Estimates for ideal, clean interfaces

Compound & Functional & Remark & Ideal work of separation [J m-2] \\
\hline
Pd$_2$Ge (11-21)/YF$_3$ (111) interface & surrogate r²SCAN+rVV10 & this method failed a lab check: work of separation & 0.52 \\
Gd$_3$NbO$_7$ (100)/YCrO$_3$ (100) interface & surrogate r²SCAN+rVV10 & - & 2.22 \\
hexagonal Co (0001)/TiGa$_3$ (001) interface & surrogate r²SCAN+rVV10 & - & 4.07 \\
Pm-3m Ba3SnO(110) on Fd-3m PrMg2(110) & surrogate r²SCAN+rVV10 & - & 0.89 \\
Bi$_2$MoO$_6$ (110)/MgAs$_4$ (100) interface & surrogate r²SCAN+rVV10 & - & 0.85 \\
MnAs (10-10)/TaB (111) interface & surrogate r²SCAN+rVV10 & - & 2.54 \\
Fm-3m NaBr(100) on Pna21 BiInO3(010) & surrogate r²SCAN+rVV10 & - & 0.46 \\
La (111)–MoB$_2$ (01−12) interface & surrogate r²SCAN+rVV10 & this method has passed no lab check, and failed one on pairs that react & 3.23 \\
P42/mnm MoO2(001) on Fm-3m BaO(100) & surrogate r²SCAN+rVV10 & this method failed a lab check: work of separation & 1.16 \\
TbHg (111)/KCl (110) interface & surrogate r²SCAN+rVV10 & this method failed a lab check: work of separation & 0.55 \\
Pm-3m VTc(111) on R-3m TlSbTe2(0001) & surrogate r²SCAN+rVV10 & this method failed a lab check: work of separation & 1.59 \\
BeTe (110)/CaMg$_2$Bi$_2$ (0001) interface & surrogate r²SCAN+rVV10 & - & 0.46 \\
rhombohedral Al$_2$O$_3$ (01-12)/ScBO$_3$ (10-14) interface & surrogate r²SCAN+rVV10 & - & 1.68 \\
TaB$_2$ (10-12)/PtIn$_2$ (110) interface & surrogate r²SCAN+rVV10 & - & 2.64 \\
Pm-3m MgAg(110) on Pnnm CrB4(001) & surrogate r²SCAN+rVV10 & - & 2.64 \\
Ge$_3$N$_4$ (10-10)/YScO$_3$ (001) interface & surrogate r²SCAN+rVV10 & - & 2.81 \\